Machine-learning estimates, not calculations

P6422 TaSi2(10-10) on Pm-3m KZnF3(110)
functional: ML-estimated r2SCAN+rVV10
remark: this method failed a lab check: work of separation
interface separation energy: 1.23 J/m2

tungsten disulfide (0001) (P6_3/mmc)/AgScO2(11-20) (R-3m) interface
functional: ML-estimated r2SCAN+rVV10
interface separation energy: 0.45 J/m2

TaNi2(112) (I4/mmm)/Pd3S(111) (Cmcm) interface
functional: ML-estimated r2SCAN+rVV10
interface separation energy: 4.74 J/m2

zirconium nitride (100) (Fm-3m)/lutetium niobate (010) (C2/c) interface
functional: ML-estimated r2SCAN+rVV10
remark: this method failed a lab check: work of separation
interface separation energy: 1.19 J/m2

Nb3Al2C(100) (P4_132)/vanadium phosphide (10-10) (P6_3/mmc) interface
functional: ML-estimated r2SCAN+rVV10
interface separation energy: 3 J/m2

tantalum nitride (10-10) (P-6m2)/LaZn5(10-10) (P6/mmm) interface
functional: ML-estimated r2SCAN+rVV10
interface separation energy: 2.19 J/m2

Bi4Se3(0001) (R-3m)/scandium trialuminide (111) (Pm-3m) interface
functional: ML-estimated r2SCAN+rVV10
interface separation energy: 0.81 J/m2

Ti2AlC(0001) (P6_3/mmc)/ScPd3(100) (Pm-3m) interface
functional: ML-estimated r2SCAN+rVV10
interface separation energy: 4.6 J/m2

yttrium dihydride (111) (Fm-3m)/Cu3Au(100) (Pm-3m) interface
functional: ML-estimated r2SCAN+rVV10
interface separation energy: 2.08 J/m2

aluminum(110) (Fm-3m)/PZT 50/50 (110) (I4mm) [perovskite (100)] interface
functional: ML-estimated r2SCAN+rVV10
remark: this method failed a lab check: work of separation
interface separation energy: 1.55 J/m2

VIr3(100) (Pm-3m)/lithium orthoniobate (100) (I-43m) interface
functional: ML-estimated r2SCAN+rVV10
remark: this method failed a lab check: work of separation
interface separation energy: 1.39 J/m2

potassium hexachlorostannate (100) (Fm-3m)/tribarium silicate (001) (I4/mcm) interface
functional: ML-estimated r2SCAN+rVV10
interface separation energy: 0.66 J/m2

PtIn2(111) (Fm-3m)/trititanium aluminide (10-10) (P6_3/mmc) interface
functional: ML-estimated r2SCAN+rVV10
interface separation energy: 2.6 J/m2

magnesium silicide (110) (Fm-3m)/AlInP2(112) (P-4m2) [zincblende (110)] interface
functional: ML-estimated r2SCAN+rVV10
interface separation energy: 1.13 J/m2

platinum(111) deposited on rock salt-structured zirconium nitride (110)
functional: ML-estimated r2SCAN+rVV10
remark: this method has passed no lab check, and failed one on pairs that react
work of interfacial separation per unit area: 3.96 J/m2

P63/mmc Mo2GaC(0001) on Pnma NiSi(001)
functional: ML-estimated r2SCAN+rVV10
interface separation energy: 4.26 J/m2

silicon disulfide (110) (Ibam)/silicon carbide (110) (F-43m) interface
functional: ML-estimated r2SCAN+rVV10
interface separation energy: 0.49 J/m2

neodymium(0001) (P6_3/mmc)/terbium monotelluride (100) (Fm-3m) interface
functional: ML-estimated r2SCAN+rVV10
interface separation energy: 1.45 J/m2

holmium(10-11) (P6_3/mmc)/niobium nitride (10-11) (P-6m2) interface
functional: ML-estimated r2SCAN+rVV10
interface separation energy: 3.35 J/m2

tantalum phosphide (001) (I4_1md)/nickel monosilicide (001) (Pnma) interface
functional: ML-estimated r2SCAN+rVV10
interface separation energy: 4.35 J/m2

tantalum digermanide (0001) (P6_222)/Ba2Nb5O9(001) (P4/mmm) interface
functional: ML-estimated r2SCAN+rVV10
interface separation energy: 1.64 J/m2

calcium(111) deposited on rhombohedral trifluoride-structured aluminum fluoride (11−20)
functional: ML-estimated r2SCAN+rVV10
remark: this method failed a lab check: a work of adhesion's change between two substrates
work of interfacial separation per unit area: 0.89 J/m2

TbZn(110) (Pm-3m)/LaMg(110) (Pm-3m) interface
functional: ML-estimated r2SCAN+rVV10
interface separation energy: 1.86 J/m2

thulium(0001) (P6_3/mmc)/iron monosilicide (100) (P2_13) interface
functional: ML-estimated r2SCAN+rVV10
remark: this method failed a lab check: work of separation
interface separation energy: 4.01 J/m2